- film of rhombohedral GeSb₂Te₄(0001) on tetragonal Ba₃In₂O₆(001): ML-r²SCAN+rVV10 with HSE06 band edges valence band offset of the film with respect to the substrate 0.9 eV